Predictions of a model fitted to DFT for materials that may not exist

When ordered Sr0.5Ca2.5Na2 [P4/mmm, #123] is calculated with ML-DFT-r2SCAN, the density is 1.6 g/cm³.
We ran ML-DFT-r2SCAN on GaHfAu2Cu [P4/mmm, #123] and found that its density is 14 g/cm³.
We ran ML-r2SCAN+rVV10 on Ti2La35As3S25 [Cmcm, #63] and found that its density is 5.7 g/cm³.
We ran ML-DFT-r2SCAN on AlCo5 [Cmmm, #65] and found that its density is 7.9 g/cm³.